Estimates, from a fitted model

ML-estimated fundamental band gap [eV]
Zr0.88Ti0.12S3: 1.8
LaSBr: 3.7
Rb3Y2Sb3S12: 2.1
NaMoVO5: 1.3
Sr0.01Ni0.99O: 3.8
Al2In3As5 [P6_3mc]: 1.3
WSe1.92O0.08: 1.6
Cd0.4Zn0.5S0.5Se0.6: 2.3
CdSn0.92Zn0.08As2: 0.32
Tb4InSbO9: 3.7
KZn0.95Cu0.05F3: 5.5
SrSbClO2: 3.6
Cs2SnI5.82Br0.18: 1.3
RbNd2CuTe4: 1.1
LiIn3S5: 2.4
BaErAlS4: 3.6
Ba0.94Sr0.06GaSiH: 0.73
ScCl0.4I0.6Se: 2.2
ZrTl1.63Ag0.37S3: 1.4
Ce3ReO7: 1.3
SnS1.51Se0.49: 1.8
SrTi3B2O10: 3.3
Ba3Dy2P4Se0.06S15.94 [Pbcn]: 3.2
Ca3AlCNCl2: 2.2